# Approximate values from a learned model for known or invented materials (not simulated directly)

Compound & Space group & Functional & n(589 nm) \\
\hline
Mn2FeTeO6 & P1 & ML-r2SCAN+U shifted to the HSE06 gap & 2.26 \\
monoclinic Ca$_2$CuRuO$_6$ & P2$_1$/c & ML-r2SCAN shifted to the HSE06 gap & 3.03 \\
monoclinic Si$_8$H$_{12}$I$_2$ & C2/c & ML-r2SCAN+rVV10 shifted to the HSE06 gap & 2.22 \\
monoclinic Hg$_2$MnBr$_3$ & P2$_1$/c & ML-r2SCAN+rVV10 shifted to the HSE06 gap & 2.53 \\
monoclinic C$_{13}$Na$_{14}$Mg$_2$O$_4$ & P2$_1$ & ML-r2SCAN+rVV10 shifted to the HSE06 gap & 2.03 \\
monoclinic Ag$_2$Ga$_2$SnS$_6$ & C2/m & ML-r2SCAN shifted to the HSE06 gap & 2.71 \\
trigonal Y$_3$TeCl$_7$ & P3m1 & ML-r2SCAN+rVV10 shifted to the HSE06 gap & 1.98 \\
Fr3Ag2Br2Cl3 & C2 & ML-r2SCAN+rVV10 shifted to the HSE06 gap & 1.81 \\